Surrogate-model predictions

crystal & system & functional & binding energy (positive if they attract) (between neutral defects) [eV] \\
\hline
silicon & one Na atom in an interstitial position immediately neighbouring the Na interstitial & ML-estimated HSE06 & -0.03 \\